- C8H16N2O2 (space group P21/c), C migration by the interstitial mechanism, charge: 1, path: the easiest: ML-r2SCAN on a learned potential's paths diffusion barrier 0.6 eV
- K(110)/β-YF3-structured YF3(001) interface: ML-r2SCAN+rVV10 with HSE06 band edges n-SBH 2.3 eV
- MgPdCoSi2 (space group I-4m2): ML-r²SCAN plasma energy ħω_p 4.2 eV
- Cd2GeAs4(100) (Pnma)/BeO(11-20) (P63mc): ML-r2SCAN+rVV10 with HSE06 band edges valence-band edge of Cd2GeAs4 above that of BeO 3.7 eV